Compound, Functional, Remark, Work per unit area to separate the interface without relaxation [J m⁻²]
amorphous ZrO₂/InW interface, ML-r2SCAN, a learned potential made the glass, 0.62
amorphous ZrO₂/LaRh interface, ML-r2SCAN, a learned potential made the glass, 3.12
amorphous HfO₂/crystalline HfMoC₂ interface, ML-r2SCAN, a learned potential made the glass, 1.99
amorphous HfSiO₄/Pt₃Bi interface, ML-r2SCAN, a learned potential made the glass, 0.32
amorphous HfO₂/SnTa interface, ML-r2SCAN, a learned potential made the glass, 0.53
amorphous Al₂O₃/crystalline OsTiN₂ interface, ML-r2SCAN, a learned potential made the glass, 1.61
"amorphous HfO₂/NbSb interface, interfacial oxygen 2 nm⁻²", ML-r2SCAN, a learned potential made the glass, 1.65
VPb on amorphous HfSiO4, ML-r2SCAN, a learned potential made the glass, 0.18